Machine-learning estimates, not calculations

Crystal  Functional  Remark  Interface separation energy [J m⁻²]
P63/mmc Ti(10-10) on P63/mmc MnTe(10-10)  ML-estimated r2SCAN+rVV10  this method failed a lab check: work of separation  2.33
hexagonal MoTe2(0001) on Mg2Sn(111)  ML-estimated r2SCAN+rVV10  -  0.46